Hf7Al3SiC3 [R3m], (01-18) surface; ML-DFT (r2SCAN); adsorption energy of N by r2SCAN: -2.71 eV
amorphous Al59Hf24Ti10Ta7 oxide; ML-r2SCAN+rVV10 (remark: a learned potential made the glass); density: 5.55 g/cm³
RuLaCa2P4 [C2/m, monoclinic]; ML-DFT (r2SCAN); plasma frequency: 2.48 eV
Ir(001) on SrO-ended SrTiO3(001) (cubic perovskite structure); ML-r2SCAN+rVV10 with HSE06 band edges; electron barrier: 1.02 eV
TiAu2Cs2Te4 [C222, orthorhombic]; ML-r2SCAN+rVV10; static dielectric constant: 10.8
Ta2Ca4O9 [P21/c, monoclinic], Cl at the O position, optimal growth conditions for forming the defect; ML-r2SCAN with HSE06 band edges (remark: further charges may be stable); formation energy with Fermi level in mid gap: 0.48 eV
K2HgO2(001) [I4/mmm] on top of NaLuS2(10-14) [R-3m]; ML-r2SCAN+rVV10 with HSE06 band edges; valence offset (film less substrate): -1.27 eV
bilayer ScPSe4; ML-r2SCAN+rVV10 (remark: this method failed a lab check); work of separation: 0.249 J/m²
strontium nitride fluoride [R-3m, rhombohedral]; ML-DFT (r2SCAN); static dielectric constant: 19.2
NbTa2YO6(010) [Ama2, orthorhombic]; ML-DFT (r2SCAN); surface energy: 1.78 J/m2
non-crystalline GeSbSe (atomic ratio Ge:Sb:Se = 9:26:65); ML-DFT (r2SCAN) (remark: a learned potential made the glass); static dielectric constant: 18.4
RuCoTaMg(311) [F-43m, cubic]; ML-DFT (r2SCAN); surface energy: 2.57 J/m2
interface between NiZn and SiGe(100); ML-r2SCAN with HSE06 band edges (remark: this method failed a lab check); electron barrier: 0.64 eV
Hf2AgN [P63/mmc]; ML-DFT (r2SCAN); mean linear thermal expansion at 300 K: 8.5 ppm/K
film of Hf0.5Sc0.5O1.27N0.32 on 1L-MoSe2; ML-r2SCAN with hybrid band edges (remark: a learned potential made the glass; this method failed a lab check); electron barrier: 1.96 eV
Zr2Cu3 [Cmcm], (010) surface; ML-DFT (r2SCAN); adsorption energy of H by r2SCAN: -0.95 eV
Y2Au [Pnma], Y migration by the interstitial mechanism, path: the easiest; ML-r2SCAN on a learned potential's paths; migration barrier: 0.49 eV
amorphous Al94W6 oxide; ML-r2SCAN with HSE06's shift (remark: a learned potential made the glass; this method failed a lab check); estimated Tauc gap: 4.68 eV
Rh2Pd2Pt3 [C2/m], (001) surface; ML-DFT (r2SCAN); work function: 4.98 eV
GaCu3Se4 [I-42m, tetragonal]; ML-DFT (r2SCAN); shear modulus: 19.1 GPa
GaNb4Se8 [F-43m]; ML-DFT (r2SCAN); shear modulus: 38.1 GPa
Ba7Sr3PPt2Au2 [P3m1, trigonal]; ML-r2SCAN+rVV10; formation energy: -0.66 eV/atom
amorphous Hf74Al26 oxynitride with 50% N; ML-r2SCAN+rVV10 (remark: a learned potential made the glass); density: 8.70 g/cm³
CsPbAs3WO12 [R3m, rhombohedral]; ML-DFT (r2SCAN); formation energy: -1.66 eV/atom